Estimated by a model fitted to DFT

LaOBr(001)/Nb₂Se₉(010) interface by ML-predicted r2SCAN+rVV10 → work per unit area to separate the interface into two free surfaces 0.2 J m⁻²
TiN(001) on AlN(11−20) (wurtzite structure) by ML-predicted r2SCAN+rVV10 (remark: this method failed its lab check) → reversible work per unit area to separate the interface into two free surfaces 1.43 J m⁻²
Pa(110)/ZrW₂(110) interface by ML-predicted r2SCAN+rVV10 → work per unit area to separate the interface into two free surfaces 4.49 J m⁻²
TaMoN(001)/TaNi₃(010) interface by ML-predicted r2SCAN+rVV10 → work per unit area to separate the interface into two free surfaces 3.68 J m⁻²
PdHg(111)/SrTe(100) interface by ML-predicted r2SCAN+rVV10 (remark: this method failed a lab check: work of separation) → work per unit area to separate the interface into two free surfaces 1.1 J m⁻²
FePt(101)/ScPtSb(110) interface by ML-predicted r2SCAN+rVV10 (remark: this method failed a lab check: work of separation) → work per unit area to separate the interface into two free surfaces 2.66 J m⁻²
P212121 ZnO2H2(101) on Fm-3m LiCl(100) by ML-predicted r2SCAN+rVV10 → work per unit area to separate the interface into two free surfaces 0.4 J m⁻²
Ni(001) on C(110) (diamond structure) by ML-predicted r2SCAN+rVV10 (remark: this method failed its lab check) → reversible work per unit area to separate the interface into two free surfaces 4.67 J m⁻²